Within ML-r2SCAN with HSE06 band edges, the GaP(110)/ErZn12 interface (remark: this method failed a lab check; 4f levels left out) is found to have an electron Schottky barrier of 1.15 eV.

amorphous TiO2-WO3-La2O3 (26.7 mol% WO3 and 11.1 mol% La2O3, balance TiO2) was studied in ML-r2SCAN+rVV10 (remark: a learned potential made the glass), where its formation energy per atom equals -3.11 eV atom⁻¹.